## C49-TiSi2 on an AlN(000-1) substrate
ML-r²SCAN results
interface energy: 2.11 J/m²

## Ir(001) in contact with Nb2C(01−12)
ML-r2SCAN+rVV10 results
remark: this method failed a lab check
work of separation: 5.04 J/m²

## ML MoSSe (Se side down)/Au(111) interface
ML-r2SCAN+rVV10 with HSE06 band edges results
remark: this method failed a lab check
electron barrier: 0.92 eV

## Tl4RbBr5 (space group Immm)
ML-HSE results
predicted band gap: 3.26 eV

## In6YSr5 (space group Immm)
ML-r²SCAN results
plasma frequency: 3.98 eV

## YPt3 on an InGaP2(110) substrate
ML-r²SCAN results
interface energy: 0.01 J/m²

## TiFe2Te3 (space group P21/m)
ML-r2SCAN+rVV10 results
plasma frequency: 1.32 eV

## Ba3BP3O12 (space group Ibca)
ML-r²SCAN results
formation energy: -2.97 eV/atom

## In0.0625Al0.3125Ga0.625As/In0.625Ga0.375As0.4375P0.5625 heterostructure, strained to In0.5625Al0.4375As (001)
ML-HSE06 + spin-orbit coupling results
remark: this method failed a lab check
electron barrier from the first layer into the second: -0.25 eV

## Ce6SiTe3S2 (space group C2/m)
ML-r2SCAN+rVV10 results
formation energy: -1.78 eV/atom

## Sc3RuAg2 (space group P4/mmm), neutral Ag vacancy, Ag-rich
ML-r²SCAN results
formation energy: 1.10 eV

## C14H10F3NO (space group P-1)
ML-r2SCAN+rVV10 results
predicted band gap: 3.01 eV

## NiNaRbAs2(010) surface (space group Cmcm), from the bulk band edges
ML-r²SCAN results
ionization energy: 1.82 eV

## Mg2BiSe3F (space group Pc)
ML-r2SCAN+rVV10 results
predicted band gap: 1.26 eV

## GdMgNaTeSe2 (space group I-4m2)
ML-HSE results
predicted band gap: 2.19 eV

## SrVO3 on an AlP(001) substrate
ML-r²SCAN results
interface energy: -1.76 J/m²

## amorphous 68.3ZrO2–22Y2O3–9.8HfO2 (mol%)
ML-r2SCAN+rVV10 results
remark: a learned potential made the glass
Young's modulus: 132 GPa

## Ta0.6Ho0.4O2.1/Si interface
ML-r2SCAN with hybrid band edges results
remark: a learned potential made the glass; this method failed a lab check; 4f levels left out
electron barrier: 1.01 eV

## Zn2Mn5Ca6O18 (space group Cm)
ML-r2SCANh results
static dielectric constant: 21.2

## InGaAs (75% In)/In0.0625Al0.9375As0.5625Sb0.4375 heterostructure, strained to InAs (001)
ML-HSE06 + spin-orbit coupling results
remark: this method failed a lab check
electron barrier from the first layer into the second: 1.06 eV

## GeNb4C4O (space group I4/mmm)
ML-r²SCAN results
phonon-limited resistivity at 300 K: 55 μΩ cm

## Nb2LaSn6 (space group C222)
ML-r²SCAN results
formation energy: -0.31 eV/atom

## PtMg6O8 (space group Fm-3m), V_O migration, ion charge: -2, path: the easiest
ML-HSE06 on a learned potential's paths results
migration barrier: 1.99 eV

## tetragonal AgAlTe2(101) covered by cubic NaBr(100)
ML-r2SCAN+rVV10 results
remark: this method failed a lab check
work of separation: 0.20 J/m²